Estimates, from a fitted model

Columns: ML-estimated highest optical phonon frequency [wavenumbers]; ML-estimated bulk modulus B [GPa]; ML-estimated thermal conductivity [W/(m K)]; ML-estimated Debye temperature [K]; ML-estimated Young's modulus [gigapascals]
BaMn7O12 639 162 3.62 502 164
TiCoSe3 297 49.9 2.21 244 72
TbCuGe 228 91 10.7 326 133
Al0.06Ge0.94H0.019O1.984 1057 86 10.1 452 112
La2Ti2S2O5 667 112 2.64 395 149
Nd4Te4O11 655 88 2.07 304 100
Sn2Bi2O7 (space group Fd-3m) 732 170 2.83 410 205
Li2PdN2 777 87 9.7 479 144